- tetragonal SrGa<sub>4</sub>(103) on orthorhombic SiS<sub>2</sub>(010): ML-r2SCAN+rVV10 (remark: this method failed a lab check) W<sub>sep</sub> 0.26 J m-2
- orthorhombic AlTaO<sub>4</sub>(010) on cubic PtAl(100): ML-r2SCAN+rVV10 (remark: this method failed a lab check) W<sub>sep</sub> 1.43 J m-2
- Pnma Ir2Si(010) on P21/m TiS3(001): ML-r2SCAN+rVV10 (remark: this method failed a lab check) W<sub>sep</sub> 1.27 J m-2
- tetragonal CuGaTe<sub>2</sub>(110) on cubic Si(100), coincidence cell 4: ML-r2SCAN+rVV10 (remark: this method failed a lab check) W<sub>sep</sub> 1.34 J m-2